Estimated by a model fitted to DFT

{"formula": "zinc-blende GaSb", "case": "N_i-Cr_i", "xc": "ML-predicted HSE06 hybrid DFT", "binding energy Eb (Cr_i^× + N_i′ → (Cr_i-N_i)′, energy cost of separating the pair) [eV]": 0.68}
{"formula": "C-type Y2O3", "case": "Sn_Y-Hf_Y", "xc": "ML-HSE06 hybrid DFT", "binding energy Eb (Hf_Y^• + Sn_Y^• → (Hf_Y-Sn_Y)^••, energy cost of separating the pair) [eV]": -0.07}